Q: What does ML-r²SCAN give for the (010) surface of Sc3Nb2O5 (space group Immm)?
A: The surface energy σ is 1.20 J/m2.

Q: What does ML-r²SCAN+rVV10 give for a film of Cu(001) on RhSi(110) (FeSi structure) (remark: this method failed a lab check)?
A: The interface separation energy is 3.00 J/m2.

Q: What does ML-r²SCAN with HSE06's shift give for amorphous 41.8Nb2O5-32.6GeO2-25.5HfO2 (mol%) (remark: a learned potential made the glass; this method failed a lab check)?
A: The estimated optical band gap Eg from the Tauc plot is 4.36 eV.

Task: estimate the ML-r²SCAN result for amorphous Ti44Zr36Hf20 oxide (remark: a learned potential made the glass).
Answer: zero-frequency dielectric constant 24.9